Q: What does ML-DFT-r2SCAN give for tetragonal BaSrRhO₄ in I4mm, tetragonal?
A: The Debye characteristic temperature is 418 K.

Task: estimate the ML-DFT-r2SCAN result for hexagonal Yb₂Sr₃In₅Sn in P6̄m2, hexagonal.
Answer: Debye characteristic temperature 193 K

Task: estimate the ML-DFT-r2SCAN result for Ba5HfIn6 in Immm.
Answer: Debye characteristic temperature 164 K

Task: estimate the ML-r²SCAN+rVV10 result for Gd11H17NO2 in P21.
Answer: Debye characteristic temperature 359 K

Task: estimate the ML-DFT-r2SCAN result for rhombohedral Y₄CuLa₂Ga in R3̄m, rhombohedral.
Answer: Debye characteristic temperature 233 K

Q: What does ML-r²SCAN+U give for ZnFeO2 in Pna21?
A: The Debye characteristic temperature is 365 K.

Task: estimate the ML-r²SCAN+rVV10 result for tetragonal ordered Mg₀.₅Zn₀.₅Te in P4̄m2, tetragonal.
Answer: Debye characteristic temperature 205 K

Task: estimate the ML-DFT-r2SCAN result for tetragonal LaZrPt₅ in I4̄m2, tetragonal.
Answer: Debye characteristic temperature 260 K

Q: What does ML-DFT-r2SCAN give for SrPt2Mg3 in P6/mmm?
A: The Debye characteristic temperature is 252 K.

Task: estimate the ML-DFT-r2SCAN result for monoclinic Sr₂RhAg₂ in C2/m, monoclinic.
Answer: Debye characteristic temperature 190 K

Q: What does ML-DFT-r2SCAN give for Ni2Zn2Al in P-6m2?
A: The Debye characteristic temperature is 414 K.

Task: estimate the ML-r²SCAN+U result for orthorhombic AgNiPtO₄ in Imma, orthorhombic.
Answer: Debye characteristic temperature 289 K

Q: What does ML-DFT-r2SCAN give for orthorhombic ordered In₀.₂₅Ga₁.₇₅Si₂Rh in P2₁2₁2₁, orthorhombic?
A: The Debye characteristic temperature is 419 K.

Q: What does ML-DFT-r2SCAN give for monoclinic Sr₉Mg₂Al₃Zn₆Ag₂₉ in Cm, monoclinic?
A: The Debye characteristic temperature is 195 K.

Task: estimate the ML-DFT-r2SCAN result for tetragonal RuCu₂Al₃ in P4/mmm, tetragonal.
Answer: Debye characteristic temperature 530 K

Task: estimate the ML-DFT-r2SCAN result for Ca3Hg5 in Cmcm.
Answer: Debye characteristic temperature 139 K

Q: What does ML-DFT-r2SCAN give for monoclinic RhAu₂Zn₆ in C2/m, monoclinic?
A: The Debye characteristic temperature is 261 K.

Q: What does ML-DFT-r2SCAN give for rhombohedral CdWF₆ in R3̄, rhombohedral?
A: The Debye characteristic temperature is 175 K.

Task: estimate the ML-DFT-r2SCAN result for rhombohedral GaCoO₃ in R3̄, rhombohedral.
Answer: Debye characteristic temperature 692 K

Q: What does ML-DFT-r2SCAN give for orthorhombic NiAgHg₂O₅ in Pmmm, orthorhombic?
A: The Debye characteristic temperature is 235 K.

Q: What does ML-DFT-r2SCAN give for orthorhombic Nb₂CrPd₂CuAl₂ in Fmm2, orthorhombic?
A: The Debye characteristic temperature is 377 K.

Q: What does ML-DFT-r2SCAN give for Hf3Si8IrF4 in C2/m?
A: The Debye characteristic temperature is 365 K.

Task: estimate the ML-DFT-r2SCAN result for hexagonal YRh₂Al₃ in P6/mmm, hexagonal.
Answer: Debye characteristic temperature 437 K

Q: What does ML-DFT-r2SCAN give for La3InSbPt6 in C2/m?
A: The Debye characteristic temperature is 199 K.